Sc2Pt4GaSn in Amm2 by ML-r2SCAN => R at λ = 550 nm 49.4 %
Nd2DyFeCu15Ge4 in I-4m2 by ML-r2SCAN => ħω_p (intraband, unscreened) 2.79 eV
lithium monophosphide in P3221 by ML-r2SCAN+rVV10 => estimated a_V (lowest direct gap) 0.99 eV
CdInPSe in R3m by ML-HSE06 => double refraction 0.040